Estimates, from a fitted model

# ML-estimated total thermal conductivity [W/(m K)]; ML-estimated melting point T_m [kelvins]
Si0.7NiGe0.3Rh2 is 12.6, 1617
CsHg$_{2}$S$_{3}$ is 0.470, 897
Rb$_{3}$Bi$_{2}$I$_{6}$F$_{3}$ is 0.309, 756
CaAg2GeSe4 is 0.485, 1084
Li0.6Ag0.4InSe2 is 1.14, 1123
BiCl2.94I0.06 is 0.53, 548
Ta3CrC6 is 16.0, 2713
CaMg(GeO$_{3}$)$_{2}$ is 5.4, 1675